# ML estimates for known or invented materials

Crystal & Space group & Method & Pugh ratio (K/G) \\
\hline
TiNbZn$_{2}$Mo$_{36}$N$_{23}$ & Cm, no. 8 & ML-DFT-r2SCAN & 2.1 \\
MnCrSe$_{4}$ & C2/m, no. 12 & ML-r2SCAN+rVV10 & 2.3 \\
V$_{3}$Cr$_{4}$B$_{4}$PtW$_{2}$ & Cm, no. 8 & ML-DFT-r2SCAN & 1.6 \\
Ba2Rh3Mg & R-3m & ML-DFT-r2SCAN & 3.2 \\